an orthorhombic TlAgTe(100)/cubic TiN(100) stack was studied in ML-r2SCAN+rVV10 (remark: this method failed a lab check), where its work of separation W_sep equals 0.67 J/m2.
Within ML-r2SCAN+rVV10, a bcc Li(100)/cubic CaTe(100) stack, fit 2 (remark: this method failed a lab check) is found to have a work of separation W_sep of 0.50 J/m2.
a tetragonal Pt3Ge(101)/tetragonal Ga2AsP(100) [zincblende (110)] stack was studied in ML-r2SCAN+rVV10 (remark: this method failed a lab check), where its work of separation W_sep equals 2.06 J/m2.
Within ML-r2SCAN+rVV10, an orthorhombic TlI(010)/cubic RbI(100) stack (remark: this method failed a lab check) is found to have a work of separation W_sep of 0.26 J/m2.